Estimated by a model fitted to DFT

crystal & symmetry & case & method & remark & result \\
\hline
beta-gallium(III) oxide & C2/m, #12 & Ca-Cd pair (CaGa–CdGa) & estimated HSE06 & shallow levels aren't counted & (-1/-2) defect level above the top of the valence band 1.52 eV \\
alpha-aluminum oxide & R-3c, #167 & Be-C pair (BeAl–CO) & surrogate HSE06 & shallow levels aren't counted & (-2/-3) defect level above the top of the valence band 5.41 eV \\